Surrogate-model predictions

Task: estimate the ML-predicted r2SCAN+rVV10 result for cubic CoO(100) with a cubic CdSe(100) overlayer.
Answer: ideal work of separation (W_sep) 0.9 J m-2